Approximate values from a learned model for possibly hypothetical materials.

According to ML-r2SCAN, Sr2NiCu2 (Fmm2, #42) has a ⟨ε2^inter⟩ (800–2500 nm) of 29.
According to ML-r2SCAN, Y4Cu3In (Pmm2, #25) has a ⟨ε2^inter⟩ (800–2500 nm) of 38.
At the ML-r2SCAN level, Ba2SrGa4Pd4 (Pmmm, #47) shows a ⟨ε2^inter⟩ (800–2500 nm) of 33.
At the ML-r2SCAN level, Ti3FePd2 (P4/mmm, #123) shows a ⟨ε2^inter⟩ (800–2500 nm) of 40.
At the ML-r2SCAN level, RhAu4 (C2/m, #12) shows a ⟨ε2^inter⟩ (800–2500 nm) of 50.
According to ML-r2SCAN, Y4ZnGe7 (I-4m2, #119) has a ⟨ε2^inter⟩ (800–2500 nm) of 40.
According to ML-r2SCAN, RhAg2Fe8 (C2/m, #12) has a ⟨ε2^inter⟩ (800–2500 nm) of 38.
At the ML-r2SCAN level, HfZn9IrAu7 (Immm, #71) shows a ⟨ε2^inter⟩ (800–2500 nm) of 56.
According to ML-r2SCAN, Ba2Rh5Ga4 (Fmmm, #69) has a ⟨ε2^inter⟩ (800–2500 nm) of 37.
At the ML-r2SCAN level, Ag8Pt3Au4 (R3, #146) shows a ⟨ε2^inter⟩ (800–2500 nm) of 34.
According to ML-r2SCAN, Zr12NiC4N5 (C2/m, #12) has a ⟨ε2^inter⟩ (800–2500 nm) of 36.
According to ML-r²SCAN+rVV10, C14H16AgI6 (P6/mmm, #191) has a ⟨ε2^inter⟩ (800–2500 nm) of 0.
At the ML-r2SCAN level, Mg3SiY4 (I-42m, #121) shows a ⟨ε2^inter⟩ (800–2500 nm) of 37.
According to ML-r2SCAN, BaLa2YPt (P4/mmm, #123) has a ⟨ε2^inter⟩ (800–2500 nm) of 32.
According to ML-r2SCAN, NbNi5C3 (C2/m) has a ⟨ε2^inter⟩ (800–2500 nm) of 36.
According to ML-r2SCAN, Ge8Ir2Zn (C2/m, #12) has a ⟨ε2^inter⟩ (800–2500 nm) of 24.
According to ML-r2SCAN, LaRaNiFe (F-43m, #216) has a ⟨ε2^inter⟩ (800–2500 nm) of 31.
According to ML-r2SCAN, Ti2WC8 (P63/mmc, #194) has a ⟨ε2^inter⟩ (800–2500 nm) of 29.
According to ML-r2SCAN, Ta2IrTe2 (C2/m) has a ⟨ε2^inter⟩ (800–2500 nm) of 15.
At the ML-r2SCAN level, Ga6NiAs2Pd3 (P21, #4) shows a ⟨ε2^inter⟩ (800–2500 nm) of 36.
At the ML-r2SCAN level, LaAl4Ag2As2Pd6 (P4/nmm, #129) shows a ⟨ε2^inter⟩ (800–2500 nm) of 33.
According to ML-r2SCAN, hexagonal PuGa3 has a ⟨ε2^inter⟩ (800–2500 nm) of 52.
At the ML-r2SCAN level, V2Pd5Pt4 (P3m1, #156) shows a ⟨ε2^inter⟩ (800–2500 nm) of 72.
At the ML-r2SCAN level, Zr3RuSn (Cmcm, #63) shows a ⟨ε2^inter⟩ (800–2500 nm) of 40.
At the ML-r2SCAN level, Ru7Nb3 (P63mc, #186) shows a ⟨ε2^inter⟩ (800–2500 nm) of 75.
At the ML-r2SCAN level, Mg3PIr4 (P4/mmm, #123) shows a ⟨ε2^inter⟩ (800–2500 nm) of 21.
At the ML-r2SCAN level, BaZn5Ni2 (Immm, #71) shows a ⟨ε2^inter⟩ (800–2500 nm) of 43.
At the ML-r2SCAN level, Nb2GaSb3 (P-4m2, #115) shows a ⟨ε2^inter⟩ (800–2500 nm) of 16.
According to ML-r2SCAN, YZn3 (Pm-3m, #221) has a ⟨ε2^inter⟩ (800–2500 nm) of 28.
According to ML-r2SCAN, RuRhZn6 (I4/mmm) has a ⟨ε2^inter⟩ (800–2500 nm) of 25.
According to ML-r2SCAN, Sb2Au6Ga (P42/mnm, #136) has a ⟨ε2^inter⟩ (800–2500 nm) of 59.
At the ML-r2SCAN level, La2YPd9 (P-1, #2) shows a ⟨ε2^inter⟩ (800–2500 nm) of 27.